To the reader: each result here is what a machine-learned model estimates the named functional would give, not a calculation or measurement. Some random noise has been added.

If ML-HSE06 hybrid DFT is used for the (Cr_Si–Bᵢ) defect complex in zincblende SiGe (F4̄3m, modeled as an ordered alloy), the resulting association energy (positive means attraction) for neutral pair from neutral constituents is about 2.73 eV.
We consider an interface holding 3.8 atoms of Cl per square nanometre between Sn(100) and SiO₂(111) (α-cristobalite type) (remark: this method failed a lab check: a work of adhesion's change between two substrates), for which the ML-r2SCAN+rVV10 relaxed separation energy per unit area is 0.7 J/m².
Within the ML-r2SCAN+rVV10 approximation, the relaxed separation work for Pb(111) deposited over O at a dose of 5.7e14 cm^-2 on X1 oxyorthosilicate-structured La₂SiO₅(100) (remark: this method failed a lab check: a work of adhesion's change between two substrates) takes the value 1.2 J/m².
For a substitutional Ga atom at the junction of Gd (hcp) and Si(001) (remark: an idealized interface), the ML-r2SCAN meta-GGA dopant segregation energy is -0.95 eV.
The short answer is that the ML-r2SCAN meta-GGA separation energy per unit area (after relaxation, impurity kept on the side that minimizes the energy) for ZrO₂(001) (tetragonal zirconia type) covered first with an amount of N equivalent to 0.39 ML and then with Ag(111) (remark: not checked against measurements) is about 0.2 J/m².
The ML-r2SCAN meta-GGA segregation energy (final minus initial energy as the dopant leaves the semiconductor interior for the best interface site) for the a-Al₂Si₂O₇/Ge(001) heterointerface hosting Bi occupying one Ge site (remark: an idealized interface; a learned potential made the glass) is about -0.92 eV.
The table lists the ML-HSE06 hybrid DFT complex binding energy for neutral defects (positive means attraction) for Ga on Sn's site next to interstitial N in rutile SnO2 (P42/mnm) as about 1.56 eV.
Question: For interstitial Ag at the buried interface of HfMo₂ (relaxed from COD 1522747)-covered Si(001) (remark: an idealized interface), what is the energy of segregation (dopant at the optimal interface site minus dopant in the semiconductor) in ML-r2SCAN meta-GGA? Answer: about -2.7 eV.
The relaxed work of adhesion for Cu(001) on anti-anatase-structured Mo₂N(001) with O at 11.1 atoms per nm² trapped beneath the film (remark: not checked against measurements), according to ML-r2SCAN meta-GGA, is 1.6 J/m².
Note on a pair made of a Zr monovacancy and W incorporated on the Si sublattice in zircon-type ZrSiO₄: binding energy Eb (energy cost of separating the pair) for neutral pair from neutral constituents with ML-HSE06 hybrid DFT is about 5.0 eV.
Modelling the Au(111)-on-C40-structured TaSi₂(101̄1) interface carrying Mn at a coverage of 2/3 ML (remark: not checked against measurements) with ML-r2SCAN meta-GGA, one finds that the relaxed separation work is 2.2 J/m².
The table lists the ML-r2SCAN meta-GGA segregation energy (final minus initial energy as the dopant leaves the semiconductor interior for the best interface site) for Bi occupying one Si site placed at the Cu-on-SiGe(110) interface (remark: an idealized interface) as -1.39 eV.
For a fluorine-for-germanium substitution neighboring a vanadium-for-silicon substitution in zinc-blende SiGe (#216, alloy with ordered site occupancy), we find the ML-HSE06 hybrid DFT E<sub>b</sub> (neutral defects, > 0 is attractive) to be about 2.2 eV.
Turning to the dopant-decorated vacancy Al2V in diamond cubic Si (Fd-3m) after capturing an interstitial Pd atom (remark: all defects neutral), the ML-HSE06 hybrid DFT interstitial-to-cluster binding energy amounts to 3.16 eV.
